| Crystal | Space group | Theory | Direct absorption onset at α = 10 μm⁻¹ [eV] |
|---|---|---|---|
| Rb2NaScH6 | P-3m1 | ML-r2SCAN shifted to the HSE06 gap | 4.62 |
| GeOS | P2$_1$/m | ML-r2SCAN+rVV10 shifted to the HSE06 gap | 4.13 |
| Ba2NdCu2NbO8 | I4/mcm | ML-r2SCAN shifted to the HSE06 gap | 3.24 |
| potassium yttrium cadmium bromide (KYCdBr$_6$) | P312 | ML-r2SCAN+rVV10 shifted to the HSE06 gap | 5.14 |
| Y2Cl5 | P21/m | ML-r2SCAN+rVV10 shifted to the HSE06 gap | 1.67 |
| CsLaGeSe$_4$ | P2$_1$2$_1$2$_1$ | ML-r2SCAN+rVV10 shifted to the HSE06 gap | 3.29 |
| V2CrFeCl10 | Pca21 | ML-r2SCAN+U+rVV10 shifted to the HSE06 gap | 2.27 |
| Sr2Tl2SiGeO8 | Pmmn | ML-r2SCAN shifted to the HSE06 gap | 3.64 |
| cesium silver sulfide (CsAgS$_6$) | I4/mcm | ML-r2SCAN+rVV10 shifted to the HSE06 gap | 2.90 |
| nickel iron oxide (Ni$_{19}$FeO$_{20}$) | P$\bar{1}$ | ML-r2SCAN+U shifted to the HSE06 gap | 4.19 |
| ZrCrSiO$_5$ | C2/c | ML-r2SCAN+U shifted to the HSE06 gap | 5.00 |
| AuSbS$_2$ | R$\bar{3}$m | ML-r2SCAN+rVV10 shifted to the HSE06 gap | 2.46 |
| copper zinc aluminum selenide (CuZnAlSe$_3$) | Cm | ML-r2SCAN shifted to the HSE06 gap | 3.48 |
| SnPSe$_3$ | P2$_1$/m | ML-r2SCAN+rVV10 shifted to the HSE06 gap | 1.66 |
| Ca12H40As2Mn3N8S8 | Pmm2 | ML-r2SCAN+rVV10 shifted to the HSE06 gap | 4.51 |
| Yb$_3$Al$_4$Sn$_2$Br$_3$O$_{13}$ | C2 | ML-r2SCAN+rVV10 shifted to the HSE06 gap | 3.73 |
| SFeP$_2$O$_7$ | P$\bar{1}$ | ML-r2SCAN+U shifted to the HSE06 gap | 6.40 |
| Rb$_3$Sb$_3$O$_6$(AsO$_4$)$_2$ | P2$_1$/c | ML-r2SCAN shifted to the HSE06 gap | 5.30 |
| W14H21AuO | P21 | ML-r2SCAN+rVV10 shifted to the HSE06 gap | 1.80 |
| Fr$_5$Na$_{10}$Ag$_{15}$Sb$_6$As$_4$ | R$\bar{3}$m | ML-r2SCAN+rVV10 shifted to the HSE06 gap | 1.76 |
| C$_5$H$_2$Cl$_2$P$_4$ | P2$_1$2$_1$2$_1$ | ML-r2SCAN+rVV10 shifted to the HSE06 gap | 3.93 |
| KBiSe2 | R-3m | ML-r2SCAN+rVV10 shifted to the HSE06 gap | 2.67 |
| GaC$_5$NH$_5$Br$_3$ | P$\bar{1}$ | ML-r2SCAN+rVV10 shifted to the HSE06 gap | 4.85 |
| francium lithium ytterbium fluoride (Fr$_2$LiYbF$_6$) | Fm$\bar{3}$m | ML-r2SCAN+rVV10 shifted to the HSE06 gap | 9.02 |